monoclinic ScNbO4(110)/cubic BaSe(100), fit 2 | ML-r²SCAN+rVV10 (remark: this method failed a lab check) | work of separation 0.62 J/m²
BaY3AgSe6 (P-42m), at 300 K | ML-r2SCAN meta-GGA | isotopically pure lattice thermal conductivity 1.09 W/(m K)
Ir(001) on Nb2O5(110) (B-type pentoxide structure) | ML-r²SCAN+rVV10 with HSE06 band edges | electron barrier 1.36 eV
Lu2Ge2O7 (001) (C2/m, No. 12), from the bulk band edges | ML-r2SCAN meta-GGA | ionization potential 7.51 eV